Provenance: each value below was estimated by a machine-learned model emulating the named method, and none was calculated or measured. Some random noise has been added.

In ML-predicted DFT-r2SCAN, the segregation energy (dopant energy at the best interface site minus that inside the semiconductor) associated with a single tin atom replacing Si where TiN (rock salt) meets Si (111) (remark: an idealized interface) is -0.53 eV.
Our ML-predicted DFT-r2SCAN estimate of the dopant segregation energy (best interface site relative to the semiconductor interior, negative if the interface is preferred) for one vanadium atom in an interstitial position at the boundary between Si (110) and a film of NbB₂ (remark: an idealized interface) is -1.64 eV.
The predicted binding energy (neutral defects, energy released on pairing) for an yttrium-for-strontium substitution paired with a cadmium-for-titanium substitution in tetragonal SrTiO₃ (I4/mcm), using ML-predicted DFT-HSE06, is 3.3 eV.
For a system consisting of the TaC (rock salt)/SiGe (001) interface with phosphorus on the Si sublattice (remark: an idealized interface), the ML-predicted DFT-r2SCAN dopant segregation energy (best interface site relative to the semiconductor interior, negative if the interface is preferred) is -1.6 eV.
The entry for one palladium atom in an interstitial position at the interface that Si (111) forms with W (remark: an idealized interface) records the ML-predicted DFT-r2SCAN segregation energy as -1.5 eV.
The ML-predicted DFT-r2SCAN value of the segregation energy (best interface site versus semiconductor bulk, negative values favour pile-up) for the P_Si substitutional defect placed at the Re-on-Si (001) interface (remark: an idealized interface) is -0.9 eV.
Note on a Co atom occupying a Be lattice site paired with a Ta atom occupying a Be lattice site in wurtzite BeO (P6<sub>3</sub>mc): binding energy (positive if they attract) (between neutral defects) with ML-predicted DFT-HSE06 is 2.45 eV.
The short answer is that the ML-predicted DFT-HSE06 E_bind for neutral defects (positive if bound) for a pair made of a substitutional calcium atom and a substitutional copper atom (Ca_{Ge}–Cu_{Ge}) in α-Ge is 2.06 eV.
At the ML-predicted DFT-HSE06 level, the E_bind (neutral defects, positive if bound) for Zr on Al's site next to interstitial N in theta-Al2O3 (C2/m) is about 4.48 eV.
According to ML-predicted DFT-HSE06, the interstitial trapping energy (energy before capture minus energy after, neutral charge states throughout) for the Hf_i defect attached to the vacancy-dopant cluster Si4V in diamond-cubic Ge (Fd-3m) equals about 4.05 eV.
With the ML-predicted DFT-r2SCAN functional, the interfacial work of separation for an interface holding 8.1 nitrogen atoms per square nanometre between Sn (100) and Ga₂O₃ (100) (β-gallia type) (remark: not checked against measurements) works out to 0.2 J/m².
For the segregation energy of a substitutional boron atom at the junction of TiCr₂ and Si (111) (remark: an idealized interface), ML-predicted DFT-r2SCAN yields about -0.8 eV.
